Estimated by a model fitted to DFT

Calculations on the Zr_Si-C_i complex in α-quartz SiO2 (P3221) with ML-predicted HSE06 (remark: shallow levels aren't counted) yield a -1/-2 level below the conduction band minimum of 2.14 eV. Calculations on vanadium in an interstitial position neighboring a F atom occupying an O lattice site in monoclinic HfO2 with ML-predicted HSE06 (remark: shallow levels aren't counted) yield a transition level below conduction band (+2/+1) of 1.98 eV.